Machine-learning estimates, not calculations

At the estimated HSE06 level, the Si(O)–I(O) center in B4 zinc monoxide shows a binding energy (positive if they attract) (Fermi level at the conduction band's bottom) of 0.45 eV.

According to surrogate HSE06, the N(i)–Pt(Si) center in elemental silicon-I has a binding energy (positive if they attract) (between neutral defects) of 1.47 eV.

At the ML-HSE06 level, the Ti(Ga)–Te(O) center in beta-gallium sesquioxide [C2/m, no. 12] shows a binding energy (positive if they attract) (Te_O(0) + Ti_Ga(+1) → Te_O–Ti_Ga(+1)) of 0.01 eV.

At the ML-estimated HSE06 level, Zn on W's site next to interstitial F in 2H-WS2 [P63/mmc] shows a binding energy (positive if they attract) (Fermi level at the conduction band's bottom) of -1.14 eV.

According to surrogate HSE06, Sb on Si's site next to a vacancy of O in alpha-quartz SiO2 [P3221] has a binding energy (positive if they attract) (Sb_Si(+1) + v_O(+2) → Sb_Si–v_O(+3)) of -1.35 eV.

At the ML-estimated HSE06 level, the Zn(Ga)–Fe(Ga) center in indium gallium zinc oxide [P2/m, no. 10] (an ordered alloy) shows a binding energy (positive if they attract) (Fe_Ga(+1) + Zn_Ga(0) → Fe_Ga–Zn_Ga(+1)) of 0.4 eV.

At the ML-estimated HSE06 level, Co on Ge's site next to N on Ge's site in diamond-cubic Ge [Fd-3m] shows a binding energy (positive if they attract) (Co_Ge(0) + N_Ge(0) → Co_Ge–N_Ge(0)) of 1.15 eV.

According to ML-HSE06, the K(Sc)–Al(Sc) center in C-type scandium sesquioxide has a binding energy (positive if they attract) (Al_Sc(0) + K_Sc(-2) → Al_Sc–K_Sc(-2)) of 0.68 eV.